ML estimates for materials that may not exist

We ran ML-DFT (r2SCAN) on Li2ScSbS4 (No. 74) and found that its effective mass of holes is 0.5 m_0.
We ran ML-r2SCAN+rVV10 on Zn2ICl3 (Pmm2) and found that its effective mass of holes is 0.9 m_0.